Output of a DFT surrogate for real and hypothetical materials.

Within ML-r2SCAN with HSE06's shift, amorphous Si32Sb3Se36Te29 (remark: a learned potential made the glass; this method failed a lab check) is found to have an estimated Tauc band gap of 1.6 eV.